Estimates for ideal, clean interfaces

At the ML-estimated r2SCAN+rVV10 level, Pt2Ge(10-10) on a CdSnP2(110) substrate (remark: this method failed a lab check: work of separation) shows a work of separation (WoS) of 2.14 J/m2.
At the ML-estimated r2SCAN+rVV10 level, IrGe(101) on a TaSb2(001) substrate shows a work of separation (WoS) of 3.03 J/m2.
At the ML-estimated r2SCAN+rVV10 level, BaI2(100) on a Cs2S(100) substrate shows a work of separation (WoS) of 0.3 J/m2.
According to ML-estimated r2SCAN+rVV10, TiN(100) on a V3S(110) substrate has a work of separation (WoS) of 2.18 J/m2.